These calculated values have been blurred a little, so none is exact

{"formula": "monoclinic hafnium dioxide", "case": "Sn-N pair (Sn_Hf–N_O)", "xc": "approximate hybrid DFT (HSE06)", "remark": "the host may rearrange around N_O–Sn_Hf(+5); the host may rearrange around N_O(+6); N_O(+6) may not be converged", "binding energy (positive if they attract) (Fermi level at the host's own trapped hole's level) [eV]": -0.14}